1. La5AgTe2 [Pbam]: ML-r2SCAN+rVV10 ω$_p$ 1.94 eV
2. CeSeTe [Immm, no. 71]: ML-r2SCAN+rVV10 ω$_p$ 2.64 eV
3. CoGe$_3$ [I4$_1$/acd, no. 142]: ML-DFT (r2SCAN) ω$_p$ 3.33 eV
4. Al$_3$Ca$_2$Pd$_4$ [Cmce, no. 64]: ML-DFT (r2SCAN) ω$_p$ 3.73 eV
5. Ag$_4$Au$_6$Sr [P$\bar{6}$, no. 174]: ML-DFT (r2SCAN) ω$_p$ 5.15 eV
6. Ru$_3$Ti$_5$V$_2$Y$_2$ [Pmmm, no. 47]: ML-r2SCAN, from the Fermi surface average unscreened plasma frequency 2.49 eV
7. Ca$_3$In$_3$NiSn$_2$ [P$\bar{6}$2m, no. 189]: ML-DFT (r2SCAN) ω$_p$ 3.33 eV
8. Ba2Mo5O9 [P4/mmm]: ML-r2SCAN, from the Fermi surface average unscreened plasma frequency 2.76 eV
9. Ca$_4$Co [C2/m, no. 12]: ML-DFT (r2SCAN) ω$_p$ 2.36 eV
10. Bi$_2$Co$_{12}$Fe$_{10}$Na [P4/mmm, no. 123]: ML-DFT (r2SCAN) ω$_p$ 4.06 eV
11. Ca$_2$NiRu [R3m, no. 160]: ML-DFT (r2SCAN) ω$_p$ 3.22 eV
12. ordered TiTaFeGe$_{0.5}$Si$_{0.5}$ [P$\bar{4}$m2, no. 115]: ML-DFT (r2SCAN) ω$_p$ 2.13 eV
13. GeLaNbSe$_5$ [P1, no. 1]: ML-r2SCAN+rVV10 ω$_p$ 1.13 eV
14. Cu$_3$P$_8$Zr$_6$ [R$\bar{3}$m, no. 166]: ML-DFT (r2SCAN) ω$_p$ 3.43 eV
15. P$_2$ReSi$_{18}$Ta$_2$W$_7$ [I4mm, no. 107]: ML-DFT (r2SCAN) ω$_p$ 2.79 eV
16. Gd$_{30}$N$_5$O$_{11}$Si$_{24}$Zr$_6$ [P6/mmm, no. 191]: ML-DFT (r2SCAN) ω$_p$ 1.60 eV
17. Ag$_4$In [Fddd, no. 70]: ML-DFT (r2SCAN) ω$_p$ 7.64 eV
18. GePdSn [Imm2, no. 44]: ML-DFT (r2SCAN) ω$_p$ 5.77 eV
19. Ga$_3$Ni$_4$Ti [R$\bar{3}$m, no. 166]: ML-DFT (r2SCAN) ω$_p$ 3.85 eV
20. La8AsPt3S3 [R-3m]: ML-r2SCAN+rVV10 ω$_p$ 2.11 eV
21. Zr5Ti6Mn3ZnAs6 [P21/m]: ML-DFT (r2SCAN) ω$_p$ 1.85 eV
22. Te11Co5In [Pc]: ML-DFT (r2SCAN) ω$_p$ 2.11 eV
23. B$_2$SbSiW$_4$ [P$\bar{6}$m2, no. 187]: ML-DFT (r2SCAN) ω$_p$ 4.67 eV
24. Al$_3$Co$_2$Sr [Cmcm, no. 63]: ML-DFT (r2SCAN) ω$_p$ 2.13 eV